Please note that all values here are machine-learned estimates of the indicated method's results, not actual calculations or measurements. Some random noise has been added.

Applied to Sn(100) on scheelite-structured HfGeO4(001) with F at 1.30 monolayer coverage trapped beneath the film (remark: this method failed a lab check: a work of adhesion's change between two substrates), surrogate r²SCAN+rVV10 gives the relaxed adhesion energy (work per area to split the interface, minimized over which surface keeps the impurity) as about 0.6 J/m^2.
Surrogate DFT-r2SCAN predicts the segregation energy (minimum dopant energy over interface sites minus its energy within the semiconductor) for a single Hf interstitial at the interface between Pt3Si (cementite type) and Ge(001) (remark: an idealized interface) to be -2.4 eV.
Modelling the Fe(110)/fluorite-structured SrF2(111) stack with P at a dose of 5.8e14 cm^-2 between the layers (remark: this method failed a lab check: a work of adhesion's change between two substrates) with surrogate r²SCAN+rVV10, one finds that the relaxed interfacial work of separation is about 0.32 J/m^2.
If you need the relaxed film-substrate work of separation for the interface between Cu(111) and TiO2-terminated cubic perovskite-structured SrTiO3(001) containing H at a coverage of 1/2 ML (remark: not checked against measurements), surrogate DFT-r2SCAN gives about 0.5 J/m^2.
With surrogate DFT-HSE06, the binding energy (positive if they attract) (between neutral defects) for a pair made of the sulfur self-interstitial and an interstitial hafnium atom (S_i–Hf_i) in 2H-tungsten(IV) sulfide (No. 194) is 1.53 eV.
Evaluating the complex binding energy (sum of the two neutral formation energies minus that of the neutral pair) for the first-neighbour pair formed by the W monovacancy and a single N atom replacing S in WS2 monolayer with surrogate DFT-HSE06 gives about 0.6 eV.
The surrogate DFT-HSE06 functional places the E_bind (neutral defects, positive means attraction) for a complex of ruthenium replacing germanium and antimony replacing silicon (Ru(Ge)–Sb(Si)) in zincblende SiGe (No. 216, alloy in an ordered configuration) at about 1.3 eV.
Question: For substitutional Bi on the Si site at the boundary between Si(111) and a film of Mo (bcc) (remark: an idealized interface), what is the segregation energy (dopant energy at the best interface site minus that inside the semiconductor) in surrogate DFT-r2SCAN? Answer: about -1.2 eV.
Checked the surrogate r²SCAN+rVV10 relaxed separation energy per unit area for Sn(100) deposited over F impurities at 3.9e14 cm⁻² on anti-anatase-structured Mo2N(101) (remark: this method has passed no lab check, and failed one on pairs that react) and got about 1.2 J/m^2.
In the case of the Ir(111)/In2O3(0001) (corundum type) interface after the addition of O at 1/3 monolayer coverage (remark: this method failed a lab check: a work of adhesion's change between two substrates), the impurity-modified work of separation from surrogate r²SCAN+rVV10 is about 0.8 J/m^2.
For the work of separation of Cr(110)/Ti-terminated Mn5Si3-structured Ti5Si3(0001) with H impurities at 1.2e15 cm⁻² between film and substrate (remark: not checked against measurements), surrogate DFT-r2SCAN yields 2.6 J/m^2.
The surrogate DFT-HSE06 result for the trapping energy (energy released when the neutral cluster binds one more neutral interstitial) of the B interstitial held at a dopant-vacancy complex of composition Si3V in diamond-cubic germanium is 6.3 eV.
